Estimated by a model fitted to DFT

## Nb$_{2}$Se$_{9}$ (001) [P$\bar{1}$]/MgS (100) [Fm$\bar{3}$m] stack
surrogate r²SCAN+rVV10 results
work of separation W$_{sep}$: 0.24 J m-2

## K$_{2}$MgH$_{4}$ (001) [I4/mmm]/SrHfO$_{3}$ (001) [Pnma] stack
surrogate r²SCAN+rVV10 results
work of separation W$_{sep}$: 0.46 J m-2